Estimates, from a fitted model

Columns: ML-estimated bandgap [eV]; ML-estimated Debye temperature [K]; ML-estimated mean atomic volume [Å³]
SrSnHgSe4 [Ama2] = 2.1 172 29.0
TlAsH2O4 = 4.1 201 13.80
In1.87Ga0.13Se3 [P61] = 1.9 186 28.1
BaCu2Sn0.6Ge0.4Se4 = 1.6 223 25.7
Na0.8Tl0.2AlTe2 = 1.9 168 30.2
Cd0.34Hg0.66Te = 0.25 142 33.7
Mn0.2Zn0.8O = 3.1 398 12.32
GeKO4Y = 5.4 409 15.38
Br2ClPbRb = 2.7 130 34.6
Cs2TlBi0.43Sb0.57Br6 = 2.0 122 39.8
Ag0.8In0.8Sn0.2Se2 = 1.3 172 26.1
DyIn3Se6 = 1.1 202 26.0
Cl6Fe2O25Si2Y2 = 3.2 363 13.98
Bi2CaCd2 = 0.05 156 29.7
Ga0.97Sb0.03Nb4S8 = 0.12 333 19.22
Ba3P3Y = 1.1 237 30.7